Properties predicted by machine learning (not calculations)

compound & symmetry & method & estimated bandgap energy [eV] \\
\hline
orthorhombic CaNiGe & Pnma & ML-HSE06 & 0.00 \\